ML estimates for known or invented materials

At the ML-DFT-r2SCAN level, CdLa2S4 (101) (space group Pnma, #62) (from the bulk band edges) shows an E_vac − E_CBM of 3.25 eV.